# Machine-learning estimates for known or invented materials (not calculations)

formula; space group; case; method; remark; result
InAlSb2; P-4m2; C on Sb's site, in the growth that favours it most; ML-r2SCAN+rVV10 with HSE06 band edges; further charges may be stable; defect formation enthalpy with the Fermi energy at midgap 2.1 eV
Mo2O5; P-1; -; ML-HSE06; -; predicted electronic band gap 1.0 eV
ReF7; P-1; -; ML-r2SCAN+rVV10; without LO-TO splitting; highest-frequency Γ mode without LO–TO splitting 834 1/cm
amorphous ITZO (In:Zn:Sn = 47:45:8); -; -; ML-r2SCAN+rVV10; a learned potential made the glass; mass per unit volume 6.4 g cm⁻³
amorphous Co54In34Nb12 oxide; -; -; ML-r2SCAN+rVV10; a learned potential made the glass; mass per unit volume 6.0 g cm⁻³
OsCuAl3Ba2O3; I4/mmm; -; ML-r2SCAN+U; -; K0 92 GPa
amorphous chromium-cobalt-boron (64 at.% Cr, 19 at.% Co and 17 at.% B); -; -; ML-r²SCAN; "a learned potential made the glass; the modulus is about 15% above a fully relaxed glass's"; modulus of elasticity 162 GPa
Y3AlBiAu6; P-42m; -; ML-r²SCAN; -; plasma frequency ωp 3.9 eV